Values estimated by a neural network (not calculations)

Calculations on the CdₓMg₁₋ₓS (x = 0.75)/InₓGa₁₋ₓP (x = 0.125) heterojunction on InP(001) with ML-HSE06 + SOC (remark: this method failed a lab check) yield a conduction band offset of In₀.₁₂₅Ga₀.₈₇₅P with respect to Cd₀.₇₅Mg₀.₂₅S of 0.15 eV.

Calculations on AlAs0.625Sb0.375/AlAs0.875Sb0.125 on GaAs(001) with ML-HSE06 + SOC (remark: this method failed a lab check) yield a conduction band offset of AlAs₀.₈₇₅Sb₀.₁₂₅ with respect to AlAs₀.₆₂₅Sb₀.₃₇₅ of 0.00 eV.

Calculations on the InₓGa₁₋ₓP (x = 0.8125)/InₓAl₁₋ₓAs (x = 0.25) heterojunction on In₀.₀₆₂₅Ga₀.₉₃₇₅As(001) with ML-HSE06 + SOC (remark: this method failed a lab check) yield a conduction band offset of In₀.₂₅Al₀.₇₅As with respect to In₀.₈₁₂₅Ga₀.₁₈₇₅P of 0.35 eV.

With ML-HSE06 + SOC, we obtain for the InₓGa₁₋ₓAs (x = 0.1875)/AlₓGa₁₋ₓAs (x = 0.0625) heterojunction on Ge(110) (remark: this method failed a lab check) a conduction band offset of Al₀.₀₆₂₅Ga₀.₉₃₇₅As with respect to In₀.₁₈₇₅Ga₀.₈₁₂₅As of 0.17 eV.

With ML-HSE06 + SOC, we obtain for the HgₓZn₁₋ₓSe (x = 0.5)/InP heterojunction on GaAs(001) (remark: this method failed a lab check) a conduction band offset of InP with respect to Hg₀.₅Zn₀.₅Se of 0.67 eV.

With ML-HSE06 + SOC, we obtain for In0.4375Al0.1875Ga0.375P/Al0.5Ga0.5As0.375Sb0.625 on InAs0.75P0.25(001) (remark: this method failed a lab check) a conduction band offset of Al₀.₅Ga₀.₅As₀.₃₇₅Sb₀.₆₂₅ with respect to In₀.₄₃₇₅Al₀.₁₈₇₅Ga₀.₃₇₅P of 0.46 eV.

Calculations on GaAs/Hg0.3125Zn0.6875S0.6875Se0.3125 on GaAs(110) with ML-HSE06 + SOC (remark: this method failed a lab check) yield a conduction band offset of Hg₀.₃₁₂₅Zn₀.₆₈₇₅S₀.₆₈₇₅Se₀.₃₁₂₅ with respect to GaAs of -0.50 eV.

With ML-HSE06 + SOC, we obtain for the InₓGa₁₋ₓP (x = 0.5)/InAs₁₋ₓPₓ (x = 0.8125) heterojunction on GaAs(001) (remark: this method failed a lab check) a conduction band offset of InAs₀.₁₈₇₅P₀.₈₁₂₅ with respect to In₀.₅Ga₀.₅P of -0.41 eV.

Calculations on In0.875Ga0.125P/Ge on GaSb(001) with ML-HSE06 + SOC (remark: this method failed a lab check) yield a conduction band offset of Ge with respect to In₀.₈₇₅Ga₀.₁₂₅P of -0.35 eV.

Calculations on MgS0.125Se0.8125Te0.0625/AlAs0.625Sb0.375 on InP(001) with ML-HSE06 + SOC (remark: this method failed a lab check) yield a conduction band offset of AlAs₀.₆₂₅Sb₀.₃₇₅ with respect to MgS₀.₁₂₅Se₀.₈₁₂₅Te₀.₀₆₂₅ of 0.04 eV.

Calculations on the InₓGa₁₋ₓSb (x = 0.3125)/InP₁₋ₓSbₓ (x = 0.5625) heterojunction on AlSb(001) with ML-HSE06 + SOC (remark: this method failed a lab check) yield a conduction band offset of InP₀.₄₃₇₅Sb₀.₅₆₂₅ with respect to In₀.₃₁₂₅Ga₀.₆₈₇₅Sb of -0.25 eV.

With ML-HSE06 + SOC, we obtain for the AlAs/In₀.₁₈₇₅Al₀.₈₁₂₅As₀.₅₆₂₅P₀.₄₃₇₅ heterojunction on GaAs(110) (remark: this method failed a lab check) a conduction band offset of In₀.₁₈₇₅Al₀.₈₁₂₅As₀.₅₆₂₅P₀.₄₃₇₅ with respect to AlAs of -0.03 eV.